Surrogate-model predictions

{"compound": "Pm-3n W(110) on I4/mcm Zr2Ni(101)", "method": "ML-estimated r2SCAN+rVV10", "work of separation [J/m²]": 4.33}
{"compound": "Cr(100) (Im-3m)/Cu2SiS3(010) (Cc) junction", "method": "ML-estimated r2SCAN+rVV10", "remark": "this method failed a lab check: work of separation", "work of separation [J/m²]": 2.36}